Approximate values from a learned model (not calculations)

When Al(001) on WO3(010) (monoclinic tungsten trioxide structure) is calculated with ML-r2SCAN+rVV10 with HSE06 band edges, the electron barrier is -0.13 eV. We ran ML-r2SCAN+rVV10 with HSE06 band edges on Sr-ended SrSnO₃(010) (orthorhombic perovskite structure) with a V(110) overlayer and found that its electron barrier is -0.22 eV. We ran ML-r2SCAN+rVV10 with HSE06 band edges on CoAl(110) on Ca-ended CaZrO3(010) (orthorhombic perovskite structure) and found that its electron barrier is 1.86 eV. We ran ML-r2SCAN+rVV10 with HSE06 band edges on Si₂N₂O(110) (sinoite structure) with a Hf(0001) overlayer and found that its electron barrier is 3.35 eV. When Pd(001) on SiC(10−10) (4H structure) is calculated with ML-r2SCAN+rVV10 with HSE06 band edges, the electron barrier is 1.95 eV. When CaMoO₄(001) (scheelite structure) with a Rh(111) overlayer is calculated with ML-r2SCAN+rVV10 with HSE06 band edges, the electron barrier is 0.95 eV. We ran ML-r2SCAN+rVV10 with HSE06 band edges on AlPO₄(10−12) (berlinite structure) with a RuAl(110) overlayer and found that its electron barrier is 2.86 eV. When Au(001) on YVO4(110) (zircon structure) is calculated with ML-r2SCAN+rVV10 with HSE06 band edges, the electron barrier is 0.61 eV. When Sc₂O₃(110) (bixbyite structure) with a Na(110) overlayer is calculated with ML-r2SCAN+rVV10 with HSE06 band edges, the electron barrier is 1.24 eV. We ran ML-r2SCAN+rVV10 with HSE06 band edges on ZrO₂(001) (tetragonal zirconia structure) with a W(110) overlayer and found that its electron barrier is 1.37 eV. When Zr-ended SrZrO₃(101) (orthorhombic perovskite structure) with an Al₃Sc(111) overlayer is calculated with ML-r2SCAN+rVV10 with HSE06 band edges, the electron barrier is 1.44 eV. When Be(0001) on Ti-ended PbTiO3(100) (tetragonal perovskite structure) is calculated with ML-r2SCAN+rVV10 with HSE06 band edges, the electron barrier is 0.84 eV. We ran ML-r2SCAN+rVV10 with HSE06 band edges on TiO₂(001) (anatase structure) with a Sb(0001) overlayer and found that its electron barrier is 0.25 eV. When Au(111) on CaMoO4(001) (scheelite structure) is calculated with ML-r2SCAN+rVV10 with HSE06 band edges, the electron barrier is 1.17 eV. We ran ML-r2SCAN+rVV10 with HSE06 band edges on CuZn(110) on YF3(010) (β-YF3 structure) and found that its electron barrier is 3.90 eV. When NaTaO₃(001) (orthorhombic perovskite structure) with a Sc(0001) overlayer is calculated with ML-r2SCAN+rVV10 with HSE06 band edges, the electron barrier is -0.04 eV.